Surrogate-model predictions

## cubic ZrIr<sub>3</sub> (111)/hexagonal Tb (0001)
ML-predicted r2SCAN+rVV10 results
work of separation: 4.2 J m⁻²

## cubic GaN (110)/cubic NaF (100)
ML-predicted r2SCAN+rVV10 results
work of separation: 0.49 J m⁻²

## tetragonal ZnSiAs<sub>2</sub> (100)/tetragonal Cu<sub>2</sub>ZnSnSe<sub>4</sub> (100)
ML-predicted r2SCAN+rVV10 results
work of separation: 1.51 J m⁻²

## tetragonal Hf<sub>2</sub>Si (211)/monoclinic TaSb<sub>2</sub> (20-1)
ML-predicted r2SCAN+rVV10 results
work of separation: 2.32 J m⁻²

## tetragonal HfH<sub>2</sub> (101)/orthorhombic WP<sub>2</sub> (010)
ML-predicted r2SCAN+rVV10 results
work of separation: 2.25 J m⁻²

## rhombohedral perovskite LaCuO<sub>3</sub> (01-12)/orthorhombic CaTiO<sub>3</sub> (010)
ML-predicted r2SCAN+rVV10 results
remark: this method failed a lab check: work of separation
work of separation: 3.09 J m⁻²

## I4/mmm TiAl3(101) on I4/mcm CuAl2(110)
ML-predicted r2SCAN+rVV10 results
work of separation: 2.79 J m⁻²

## Pmc21 AlInN2(010) [wurtzite (10-10)] on P-3m1 BaMg2P2(10-11)
ML-predicted r2SCAN+rVV10 results
work of separation: 1.18 J m⁻²

## orthorhombic ScGe<sub>2</sub> (021)/NaCl-type LiI (110)
ML-predicted r2SCAN+rVV10 results
remark: this method failed a lab check: work of separation
work of separation: 0.48 J m⁻²

## cubic BaMoO<sub>3</sub> (100)/rhombohedral Ni<sub>3</sub>Se<sub>2</sub> (01-12)
ML-predicted r2SCAN+rVV10 results
work of separation: 0.98 J m⁻²

## P42/mnm TiO2(110) on Pnnm RuAs2(101)
ML-predicted r2SCAN+rVV10 results
work of separation: 0.98 J m⁻²

## Fm-3m HfN(100) on P-3m1 Zr5Te6(11-20)
ML-predicted r2SCAN+rVV10 results
work of separation: 1.74 J m⁻²

## P21/c Co2Al9(101) on Pmmn Cu3Ge(001)
ML-predicted r2SCAN+rVV10 results
work of separation: 2.54 J m⁻²

## face-centered cubic Au (111)/monoclinic NiWO<sub>4</sub> (120)
ML-predicted r2SCAN+rVV10 results
remark: this method failed a lab check: work of separation
work of separation: 0.71 J m⁻²

## orthorhombic HfSi<sub>2</sub> (010)/rhombohedral TlBiS<sub>2</sub> (10-11)
ML-predicted r2SCAN+rVV10 results
remark: this method failed a lab check: work of separation
work of separation: 1.53 J m⁻²

## I-42m Ag2BaGeS4(100) on Fm-3m CaF2(111)
ML-predicted r2SCAN+rVV10 results
work of separation: 0.36 J m⁻²

## fcc Cu (111)/hexagonal ZnO (11-20)
ML-predicted r2SCAN+rVV10 results
remark: this method failed a lab check: work of separation
work of separation: 1.43 J m⁻²

## hexagonal Co (0001)/cubic Fe (110)
ML-predicted r2SCAN+rVV10 results
work of separation: 5.33 J m⁻²

## InSe (0001) (P6<sub>3</sub>/mmc)/orthorhombic Ba<sub>2</sub>ZnBi<sub>2</sub> (011)
ML-predicted r2SCAN+rVV10 results
work of separation: 0.41 J m⁻²

## face-centered cubic Rh (110)/monoclinic CoGe (100)
ML-predicted r2SCAN+rVV10 results
work of separation: 4.73 J m⁻²

## orthorhombic Bi<sub>2</sub>GeO<sub>5</sub> (100)/anticotunnite Cs<sub>2</sub>S (100)
ML-predicted r2SCAN+rVV10 results
work of separation: 0.32 J m⁻²